Estimated by a model fitted to DFT

{"formula": "gallium mononitride (GaN)", "case": "defect pair of vanadium at an interstitial site and N-site Cl", "xc": "ML-predicted HSE06", "binding energy of the complex (Cl_N²⁺ + vanadium_i³⁺ -> (Cl_N–vanadium_i)⁵⁺, positive if bound) [eV]": -2.36}